Estimates for ideal, clean interfaces

With ML-predicted r2SCAN+rVV10, we obtain for Pm-3m LaZn(100) on Pnma NaMgF3(010) (remark: this method failed a lab check: work of separation) a work of separation W_sep of 1 J/m2.